Learned estimates of DFT results (not simulated directly):

With ML-HSE06, we obtain for hydrogen in an interstitial position in Sb₂AsS₂ (space group C2/m, #12) (remark: further charges may be stable) a transition level above valence band (+1/0) of 0.63 eV.
With ML-r²SCAN+rVV10, we obtain for P213 CoSi(111) on Pnma TiSi(001) (remark: this method failed a lab check) a work of separation of 3.74 J/m².
With ML-r²SCAN+rVV10 with HSE06 band edges, we obtain for an oxygen substitutional on fluorine in PNF₂ (space group Cmc2₁, #36) (under the most favorable growth conditions for the defect) (remark: further charges may be stable) a formation energy with Fermi level in mid gap of 1.25 eV.
With ML-r²SCAN, we obtain for YNbZn₅Ga₂Pt₂ (space group Pmm2, #25) an estimated band gap of 0.00 eV.
Calculations on Ag(100) deposited on ZnSnO₃(112̄0) with ML-r²SCAN+rVV10 (remark: this method failed a lab check) yield a work of separation of 1.32 J/m².
With ML-r²SCAN, we obtain for TiTa₂V₂Rh₁₄Te (space group I4mm, #107) a shear modulus of 123 GPa.
Calculations on CaSeO₄ (space group I4₁/a, #88) with ML-r²SCAN+U and PBEsol+U yield an electronic permittivity of 3.32.
Calculations on LaPd₈Al₄(0 0 1) (space group I4/mmm, #139) with ML-r²SCAN+rVV10 yield a work function of 3.66 eV.
With ML-r²SCAN, we obtain for La₉Y₂Mg₃Sn₆Sb₁₂ (space group Pmmm, #47) a bulk modulus of 57 GPa.
With ML-r²SCAN, we obtain for Sc₆Si₅Pd₂Pt₃Rh₄(1 0 1̄) (space group P2₁/m, #11) a work function of 3.76 eV.
With ML-r²SCAN, we obtain for Lu8O11 (space group P-1) a bulk modulus of 149 GPa.
With ML-r²SCAN, we obtain for Ti₂BaMo (space group Fm3̄m, #225) an estimated band gap of 0.00 eV.